Approximate values from a learned model for materials that may not exist.

crystal & space group & method & result \\
\hline
Zr3Sn2S8 & C2/m & ML-r²SCAN & high-frequency dielectric constant 9.9 \\
Bi7AlGe6O24 & R3 & ML-r²SCAN & electron band mass 1.31 m₀ \\